# Output of a DFT surrogate for real and hypothetical materials (not simulated directly)

We ran ML-r2SCAN+U, with HSE06's ε∞ on NiInO₃ (No. 14) and found that its ε(0) is 18.
We ran ML-HSE06 hybrid DFT on LaHfTa₃O₁₁ (No. 5) and found that its estimated energy band gap is 5.1 eV.
When K₂Hf(BO₃)₂ (No. 166) is calculated with ML-r2SCAN meta-GGA, the enthalpy of formation is -2.9 eV atom⁻¹.
When BaAg₂SiS₄ (No. 121) is calculated with ML-r2SCAN+rVV10, the electron band mass is 0.26 m₀.
When a LaSi₂/AlN(101̄0) stack is calculated with ML-r2SCAN meta-GGA, the interface energy per unit area is 1.5 J/m².
We ran ML-r2SCAN+rVV10 on amorphous Cr70Ta30 at 2.791 g/cm³ (remark: a learned potential made the glass) and found that its Young's modulus is 205 GPa.
We ran ML-r2SCAN+rVV10 on Nb6Ge3Se13 (R-3m) and found that its plasma frequency ω_p is 1.5 eV.
We ran ML-r2SCAN+rVV10 on 1L Sb₂Te₃ on a TiN(110) electrode and found that its ideal work of separation (unrelaxed) is 1.6 J/m².